Estimated by a model fitted to DFT

Al2O3 (R-3c), W migration by the interstitial mechanism, corundum, charge +1; ML-predicted r²SCAN; migration barrier 2.9 eV
β-Ga2O3 (C2/m), cadmium–vacancy pair moving on the gallium sublattice, net charge -4; ML-predicted r²SCAN; migration barrier 1.99 eV